Estimates, from a fitted model

# ML-estimated band gap [eV]
ZnCl1.6Br0.4, 5.79
Ca9 P4 S15, 3.23
Cd1 Ge2 N2 S2, 2.76
KPr0.99Gd0.01W2O8 (P-1, No. 2), 4.14
Hf1 I6 K2, 2.59
Ba1 Mg1 N2 Zn1, 2.05
KSrCO3F0.6Br0.4 (P-6m2, No. 187), 6.03
Ca0.97Ge0.03Te, 3.57
Cd2 Ge1 Se4, 1.83
Hg3 La6 Rb1 S14 Y1, 2.38
As3 H6 Ho1 O6, 4.24
Al1 Cd1 Cs1 O3, 3.85
F4 Ir1, 1.27
Br4 O12 Pt1 Sr1, 2.62
Ba3 Mn1 S2 Te2, 2.22
LaSe0.11S1.89, 2.37
chalcopyrite MgSnP2, 1.93
Cs3 Ga3 O22 Si8, 6.78
AlN0.9Sb0.1, 3.76
Pr1 Rb1 Si1 Te4 (P21, No. 4), 1.61
KCo3S5, 0.93
Cu2 Fe2 O5 S2 Sr3, 1.19
Al2 Cu1 Li1 Se4, 3.08
Ni1 Sb2 Se4, 0.49
V0.99Ni0.01TaO4 (P2/c, No. 13), 1.76
Br3 O17 Sb13 (P63, No. 173), 2.83
Cu0.82Ta0.18S2, 1.37
Sr0.2Ba1.8ScSbO6, 4.16
Zn0.8In0.2S, 3.10
K1 O12 Se2 Ta3, 3.98
Cd0.99Zn0.01S (P63mc, No. 186), 2.45
Sm0.6Gd1.4O3, 5.07